Machine-learning estimates, not calculations

[ML-r²SCAN+rVV10] SrN6(011)/NaHF2(01-12) junction: work of separation = 0.43 J/m²
[ML-r²SCAN+rVV10] V2AlC(0001)/trigonal SiO2(01-11) junction (remark: this method failed a lab check: work of separation): work of separation = 2.47 J/m²
[ML-r²SCAN+rVV10] ZrSiSe(001)/RbTbS2(10-14) junction (remark: this method failed a lab check: work of separation): work of separation = 0.27 J/m²
[ML-r²SCAN+rVV10] YGe(010)/Cu2CdGeTe4(110) junction (remark: this method failed a lab check: work of separation): work of separation = 1.67 J/m²